Estimates for ideal, clean interfaces

ML-r2SCAN+rVV10 run on film of WB(112) on RuO2(110) finished: work of separation = 2.78 J/m²
ML-r2SCAN+rVV10 run on film of PtSe2(0001) on AlAsO4(0001) (remark: this method failed a lab check: work of separation) finished: work of separation = 0.37 J/m²